Estimates, from a fitted model

ML-estimated band gap [eV]:
Cs6 Ga1 In1 Te15 Zn9 1.78
P63mc Yb0.11In0.89N 1.27
Ca7 P6 Zn2 1.79
P21/c LiDyAg2C2SO9 3.96
rubidium ytterbium mercury selenide (RbYbHgSe3) 1.70
GeS0.1Se0.9 1.21
nickel cadmium iodide (Ni0.98Cd0.02I2) 2.18
cubic lead cadmium telluride (Pb0.99Cd0.01Te) (Fm-3m) 0.31
Ti2MnZn0.92Ni0.08O6 2.30
B8 Cd12 O58 Si17 5.35
CdSe0.05Te0.95 1.45
P2 Sb1 Se6 Tl1 1.70
S5 Sb2 Tl4 1.72
Br7 C4 Ga2 Ir1 O4 3.32
V0.84Fe0.19Al0.012Sn0.018O2 1.32
O8 Sb1 Tm1 V2 1.66